# Machine-learning estimates for real and hypothetical materials (not first-principles results)

With ML-r2SCAN, we obtain for orthorhombic Rb3Ru7 in #65 an electrical resistivity at 300 K of 49 μΩ cm. Calculations on MnCo4ZnGa2 in P4/mmm with ML-r2SCAN yield a G of 87 GPa.